Surrogate-model predictions

P-6m2 MoC(10-10) on R-3m NaRhO2(10-14) | ML-predicted r2SCAN+rVV10 (remark: this method failed a lab check: work of separation) | work of separation: 2.44 J/m²
P63/mmc NiSb(10-10) on Fm-3m ScB12(110) | ML-predicted r2SCAN+rVV10 | work of separation: 1.66 J/m²
Ti3InN(100) deposited on MgI2(0001) | ML-predicted r2SCAN+rVV10 (remark: this method failed a lab check: work of separation) | work of separation: 0.3 J/m²
CaAg(010) deposited on AlTi4N3(0001) | ML-predicted r2SCAN+rVV10 | work of separation: 2.17 J/m²
Nb3Ge(100) deposited on TiTc(110) | ML-predicted r2SCAN+rVV10 | work of separation: 4.28 J/m²
TaS2(0001) deposited on MgAl2O4(111) | ML-predicted r2SCAN+rVV10 (remark: this method failed a lab check: work of separation) | work of separation: 1.1 J/m²
RbDyS2(11-20) deposited on Nd2O3(01-11) | ML-predicted r2SCAN+rVV10 | work of separation: 1.18 J/m²
Mo2GaC(10-10) deposited on IrO2(100) | ML-predicted r2SCAN+rVV10 | work of separation: 2.91 J/m²
Cu3VSe4(100) deposited on perovskite CaSnO3(010) | ML-predicted r2SCAN+rVV10 | work of separation: 1 J/m²
Ba2ZrS4(001) deposited on SnTe(110) | ML-predicted r2SCAN+rVV10 | work of separation: 0.45 J/m²
GdTaO4(001) deposited on cubic HfO2(110) | ML-predicted r2SCAN+rVV10 | work of separation: 1.77 J/m²
CoSi2(111) deposited on TmMg(110) | ML-predicted r2SCAN+rVV10 | work of separation: 3.27 J/m²